1. K2Ca2Si2O7 (P-31m): ML-r2SCAN shifted to the HSE06 gap birefringence at 589 nm 0.011
2. K6ScSb3 (P21/m): ML-r2SCAN+rVV10 shifted to the HSE06 gap birefringence at 589 nm 0.5
3. PbAgCsCl6 (#163): ML-r2SCAN+rVV10 shifted to the HSE06 gap birefringence at 589 nm 0.14
4. GeAsO (#52): ML-r2SCAN+rVV10 shifted to the HSE06 gap birefringence at 589 nm 0.23
5. Hf2La2O5Se2 (#139): ML-r2SCAN shifted to the HSE06 gap birefringence at 589 nm 0.03
6. K2Ba3Ti3O10 (P-1): ML-r2SCAN shifted to the HSE06 gap birefringence at 589 nm 0.06
7. ScOF (#84): ML-r2SCAN+rVV10 shifted to the HSE06 gap birefringence at 589 nm 0.08
8. SbIrSe (P21/c): ML-r2SCAN shifted to the HSE06 gap birefringence at 589 nm 0.3
9. P12H15ClO3S (#5): ML-r2SCAN+rVV10 shifted to the HSE06 gap birefringence at 589 nm 0.13
10. NpNa2Sr2O4 (#12): ML-r2SCAN shifted to the HSE06 gap birefringence at 589 nm 0.7
11. In2Zn2O5 (#15): ML-r2SCAN shifted to the HSE06 gap birefringence at 589 nm 0.04
12. Cr3NaS5 (#12): ML-r2SCAN shifted to the HSE06 gap birefringence at 589 nm 0.3
13. WPtCuO6 (#189): ML-r2SCAN shifted to the HSE06 gap birefringence at 589 nm 0.3
14. CsHgC2N2I (#63): ML-r2SCAN+rVV10 shifted to the HSE06 gap birefringence at 589 nm 0.11
15. Li2PoS3 (#14): ML-r2SCAN shifted to the HSE06 gap birefringence at 589 nm 0.6
16. Ba2Se3Sb4 (P21/c): ML-r2SCAN+rVV10 shifted to the HSE06 gap birefringence at 589 nm 0.8